According to ML-r²SCAN, Ni4ZrRu (space group P4/mmm) has a 450 nm reflectance of 59.0 %.